Within ML-r2SCAN, Ni3GeP [Cm] is found to have a ΔH$_f$ of -0.36 eV/atom. LaTb2LuSc2N6 [I41/amd] was studied in ML-r2SCANh, where its ΔH$_f$ equals -1.91 eV/atom. monoclinic Nd$_2$SiO$_5$ [C2/c, #15] was studied in ML-r2SCAN+U, where its ΔH$_f$ equals -3.61 eV/atom. Within ML-r2SCAN, rhombohedral Ca$_8$Os$_3$Ta$_5$O$_{28}$ [R$\bar{3}$m, #166] is found to have a ΔH$_f$ of -2.80 eV/atom. Within ML-r2SCAN, tetragonal La$_5$PdGa$_4$ [P4/mmm, #123] is found to have a ΔH$_f$ of -0.64 eV/atom. cubic Ni$_{23}$B$_6$ [Fm$\bar{3}$m, #225] was studied in ML-r2SCAN, where its ΔH$_f$ equals -0.17 eV/atom. Within ML-r2SCAN, tetragonal BaSr$_2$CaCo [P4/mmm, #123] is found to have a ΔH$_f$ of 0.16 eV/atom. Within ML-r2SCAN+rVV10, monoclinic PaRu$_2$O$_7$ [P2/c, #13] is found to have a ΔH$_f$ of -1.98 eV/atom. Within ML-r2SCAN, orthorhombic CsMgZn$_3$P$_3$ [Pmm2, #25] is found to have a ΔH$_f$ of -0.53 eV/atom. Within ML-r2SCAN, cubic BaCrIn$_5$AsPd$_2$ [Fm$\bar{3}$m, #225] is found to have a ΔH$_f$ of -0.42 eV/atom. triclinic Sr$_3$Sc$_2$Sb$_4$ [P$\bar{1}$, #2] was studied in ML-r2SCAN, where its ΔH$_f$ equals -1.14 eV/atom. trigonal Hf$_3$Mg$_5$ZrGaN$_5$ [P3m1, #156] was studied in ML-r2SCAN, where its ΔH$_f$ equals -1.20 eV/atom. cubic Cr$_3$Ge$_3$Au$_4$ [Im$\bar{3}$m, #229] was studied in ML-r2SCAN, where its ΔH$_f$ equals 0.06 eV/atom. Within ML-r2SCAN, tetragonal TcCoGe$_4$ [I4/mcm, #140] is found to have a ΔH$_f$ of 0.04 eV/atom. monoclinic Mg$_2$CdZn$_2$S$_5$ [Cm, #8] was studied in ML-r2SCAN+rVV10, where its ΔH$_f$ equals -1.20 eV/atom. orthorhombic Ca$_4$Ni$_3$N$_4$ [Imma, #74] was studied in ML-r2SCAN, where its ΔH$_f$ equals -0.74 eV/atom. tetragonal Ac$_3$Nb$_3$N$_8$ [P4/mbm, #127] was studied in ML-r2SCAN, where its ΔH$_f$ equals -1.43 eV/atom. tetragonal LaCo$_2$Ga$_2$ [P4/nmm, #129] was studied in ML-r2SCAN, where its ΔH$_f$ equals -0.31 eV/atom. Within ML-r2SCAN+rVV10, orthorhombic NH$_4$InF$_4$ [Pnma, #62] is found to have a ΔH$_f$ of -1.76 eV/atom. Within ML-r2SCAN+U, monoclinic Np$_2$O$_2$Cl$_5$ [C2/m, #12] is found to have a ΔH$_f$ of -2.39 eV/atom. monoclinic Al$_2$Ni$_2$B$_5$N$_6$ [Pm, #6] was studied in ML-r2SCAN, where its ΔH$_f$ equals -1.02 eV/atom. Within ML-r2SCAN+rVV10, triclinic Zr$_2$O$_4$(CO$_2$) [P$\bar{1}$, #2] is found to have a ΔH$_f$ of -2.95 eV/atom. Within ML-r2SCANh, monoclinic Fe$_{24}$CRu$_5$O$_{48}$ [P2$_1$, #4] is found to have a ΔH$_f$ of -1.57 eV/atom. Cs2AgNbSe4 [Fddd, No. 70] was studied in ML-HSEsol, where its ΔH$_f$ equals -1.08 eV/atom. monoclinic Zn$_5$InGaO$_8$ [Cc, #9] was studied in ML-r2SCAN, where its ΔH$_f$ equals -1.73 eV/atom. tetragonal MoNi$_9$Si$_2$ [P4/mmm, #123] was studied in ML-r2SCAN, where its ΔH$_f$ equals -0.25 eV/atom. monoclinic Ta$_4$Ti$_2$PdPt$_2$S$_{12}$ [P2, #3] was studied in ML-r2SCAN+rVV10, where its ΔH$_f$ equals -1.14 eV/atom. trigonal La$_6$CoSiNi [P$\bar{3}$m1, #164] was studied in ML-r2SCAN, where its ΔH$_f$ equals -0.22 eV/atom. Sr2AsBr [R-3m, No. 166] was studied in ML-rev-vdW-DF2, where its ΔH$_f$ equals -1.65 eV/atom. Cs2UOI5 [I4mm] was studied in ML-r2SCAN+U, where its ΔH$_f$ equals -1.73 eV/atom. tetragonal CsTl$_2$ZnF$_5$ [I4/mcm, #140] was studied in ML-r2SCAN, where its ΔH$_f$ equals -2.36 eV/atom. Within ML-r2SCAN, orthorhombic La$_2$GeSi$_3$ [Pmm2, #25] is found to have a ΔH$_f$ of -0.66 eV/atom.